Sn7RuO16 in #71
functional: ML-r²SCAN
κ_L (avg., isotopically pure, 300 K, r2SCAN-BTE): 34 W m-1 K-1

Cs3Nd2Br9 in R-3c, at 300 K
functional: ML-r²SCAN+rVV10
k_L (no isotope scattering): 0.281 W m-1 K-1

Al4Co2Te3Se2S3 in #12, at 300 kelvin
functional: ML-r²SCAN
k_L (no isotope scattering): 4.8 W m-1 K-1

Ca6TeS5 in #86, at 300 kelvin
functional: ML-r²SCAN+rVV10
k_L (no isotope scattering): 6.4 W m-1 K-1

AsGaSe3 in #160
functional: ML-r²SCAN+rVV10
κ_L (avg., isotopically pure, 300 K, r2SCAN-BTE): 1.39 W m-1 K-1

Li3FeF6 in P-6m2, at 300 K
functional: ML-r²SCAN+U
k_L (no isotope scattering): 2.32 W m-1 K-1

Ag7Hg2Pt3I5Br18 in #194, at 300 kelvin
functional: ML-r²SCAN+rVV10
k_L (no isotope scattering): 0.293 W m-1 K-1

strontium zinc niobate in #164, at 300 kelvin
functional: ML-r²SCAN
k_L (no isotope scattering): 2.63 W m-1 K-1

Li2PdTeO6 in C2
functional: ML-r²SCAN
κ_L (avg., isotopically pure, 300 K, r2SCAN-BTE): 7.4 W m-1 K-1

Cu2CdGeSe4 in I-4, at 300 K
functional: ML-r²SCAN
k_L (no isotope scattering): 3.6 W m-1 K-1

YZrNbO6 in #50
functional: ML-r²SCAN
κ_L (avg., isotopically pure, 300 K, r2SCAN-BTE): 4.3 W m-1 K-1

Tm2Zr2O5S2 in #139, temperature: 300
functional: ML-r²SCAN
κ_L (avg., isotopically pure, 300 K, r2SCAN-BTE): 8.2 W m-1 K-1

BaTh4(PO4)6 in #148, at 300 kelvin
functional: ML-r²SCAN
k_L (no isotope scattering): 1.07 W m-1 K-1

Ba2Fe2OSe2F2 in #139, at 300 kelvin
functional: ML-r²SCAN
k_L (no isotope scattering): 3.12 W m-1 K-1

Y15VO16(O2)8 in Cm
functional: ML-r²SCAN
κ_L (avg., isotopically pure, 300 K, r2SCAN-BTE): 5.7 W m-1 K-1

Ba4NiTc2O12 in #7, at 300 kelvin
functional: ML-r²SCAN+U
k_L (no isotope scattering): 1.69 W m-1 K-1

barium fluorapatite (Ba5(PO4)3F), at 300 kelvin
functional: ML-r²SCAN+rVV10
k_L (no isotope scattering): 1.29 W m-1 K-1

Nd2NSeH in #12, at 300 kelvin
functional: ML-r²SCAN
k_L (no isotope scattering): 7.0 W m-1 K-1

CsTbP4O12 in P21, at 300 K
functional: ML-r²SCAN
k_L (no isotope scattering): 1.17 W m-1 K-1

Sc2Hf2O7 in C2/m
functional: ML-r²SCAN
κ_L (avg., isotopically pure, 300 K, r2SCAN-BTE): 5.6 W m-1 K-1

Zn4Y6O12Te in #217, at 300 kelvin
functional: ML-r²SCAN
k_L (no isotope scattering): 3.7 W m-1 K-1

ZnMnSeO6 in #163, at 300 kelvin
functional: ML-r²SCAN+U
k_L (no isotope scattering): 9.9 W m-1 K-1

BaSrCoWO6 in P3, at 300 K
functional: ML-r²SCAN+U
k_L (no isotope scattering): 2.54 W m-1 K-1

Ba6YAc(BO3)6 in #148, at 300 kelvin
functional: ML-r²SCAN+U
k_L (no isotope scattering): 1.14 W m-1 K-1